Calculated results with some random noise added

ferroelectric orthorhombic HfO2, La in place of one Hf atom paired with N substituting for O by approximate HSE06 (remark: La_Hf–N_O(+4) has rearranged away from the named sites; La_Hf–N_O(+4) may not be converged) => ε(+4/+2) referenced to the valence band edge 1.21 eV
corundum (Al2O3), Hf_Al-V_O pair by approximate HSE06 => thermodynamic charge transition level (-1/-2) from the valence band 7.07 eV
wurtzite GaN, Mn_Ga-V_Ga pair by approximate HSE06 => thermodynamic charge transition level (+1/0) from the valence band 1.18 eV